Estimated by a model fitted to DFT

| Compound | Case | Theory | Pair binding energy for a Fermi level at the valence band's top [eV] |
|---|---|---|---|
| diamond cubic Si | nearest-neighbor pair of substitutional selenium on the silicon sublattice and a chlorine atom occupying a silicon site | ML-predicted HSE06 | 0.87 |